Rough figures, taken from calculations and perturbed at random

| Crystal | Case | Functional | Transition level (+/-) above Ev [eV] |
|---|---|---|---|
| 4H-CSi | P–vacancy defect pair (PC–VC) | approximate HSE06 | 2.42 |